These calculated values have been blurred a little, so none is exact.

Using approximate DFT-HSE06, we find that the transition level below conduction band (+1/-1) for a vacancy of O next to interstitial H in α-quartz SiO2 (P3221) is 2.23 eV.
For a system consisting of F_i diffusion in ordered ferroelectric Hf0.5Zr0.5O2 (Pc, monoclinic, singly negative), the approximate DFT-r2SCAN upper bound on the migration barrier (in all three dimensions) is 1.68 eV.
Property: metastable transition level above valence band (+1/0); system: interstitial H in h-BN (P63/mmc); approximate PBE0 value: 3.74 eV.
Our approximate r²SCAN+rVV10 with HSE06 band edges estimate of the electron barrier from the lower sheet into the upper for monolayer GeBi2Te4 stacked on monolayer In2Se3-tet is about -0.38 eV.
The approximate r²SCAN+rVV10 number for the work of separation of a film of orthorhombic VB (010) on cubic CdSe (110) (remark: this method failed a lab check: work of separation) is about 1.55 J/m².
Estimated work of separation for C2/m AlNbO4(001) on P42/nmc ZrO2(101) (approximate r²SCAN+rVV10): about 1.1 J/m².
What does approximate DFT-HSE06 give for the binding energy (positive if they attract) (between neutral defects) of the complex formed by a P-for-N substitution and a missing N atom in wurtzite gallium(III) nitride (P6_3mc, hexagonal)? about 0.85 eV.
For the transition level above valence band (+1/0) for the complex formed by a Sc-for-Mg substitution and a missing O atom in rock-salt magnesia, the approximate DFT-HSE06 value is about 5.22 eV.
